Estimates, from a fitted model

For each compound: ML-estimated thermal conductivity [W/(m K)]; ML-estimated enthalpy of formation [eV/atom]; ML-estimated melting temperature [K]; ML-estimated linear thermal expansion coefficient [10⁻⁶ K⁻¹]
SiSb<sub>3</sub> 12.9, 0.01, 780, 12.7
TmNiP 14.3, -1.3, 1900, 11.5
YIrSb 8.7, -1.0, 2000, 10.8
LiY<sub>0.8</sub>Lu<sub>0.2</sub>F<sub>4</sub> 4.51, -4.1, 1100, 12.7
CrPd2 32.7, -0.11, 1700, 12.6
Hf<sub>2</sub>Pd<sub>12</sub>P<sub>7</sub> 3.64, -0.72, 1400, 13.0
LaTi<sub>2</sub>AgO<sub>6</sub> 1.51, -3.0, 1800, 10.0
K<sub>2</sub>GeTe<sub>3</sub> 0.78, -0.73, 830, 31.5
Nd<sub>0.005</sub>Ca<sub>1.995</sub>Nb<sub>2</sub>O<sub>7</sub> 1.51, -3.2, 1900, 10.4
SmIrO<sub>3</sub> 5.2, -2.3, 2000, 7.3
Cd<sub>2</sub>Ge 12.1, 0.01, 710, 18.5
Tm<sub>1.9</sub>Y<sub>0.1</sub>Te<sub>3</sub> 1.08, -1.5, 1800, 12.5
ZnGeP0.9As1.1 8.6, -0.25, 1100, 7.1
CoPSe<sub>3</sub> 5.2, -0.31, 1000, 12.9
CrSnS<sub>3</sub> 1.53, -0.72, 1200, 11.8
Rb6ZnS4 0.93, -1.3, 1000, 28.7
InGeO3 17.0, -1.8, 1700, 5.0
GaAg<sub>5</sub>S<sub>4</sub> 0.337, -0.30, 1100, 16.6
Nb1.128S0.16Se1.84 2.06, -1.0, 1600, 12.3
Be<sub>0.41</sub>Zn<sub>0.59</sub>Te (F-43m) 9.3, -0.52, 1500, 8.5
SrTeBiS<sub>3</sub>F 0.66, -1.3, 990, 17.8
K<sub>0.52</sub>NiZr<sub>0.48</sub>As 12.3, -0.72, 1400, 19.1
In<sub>0.5228</sub>Sb<sub>0.0162</sub>Nb<sub>3</sub>Te<sub>4</sub> (P6<sub>3</sub>/m) 1.47, -0.53, 1600, 11.8
EuY<sub>2</sub>O<sub>4</sub> 2.92, -3.8, 2300, 9.3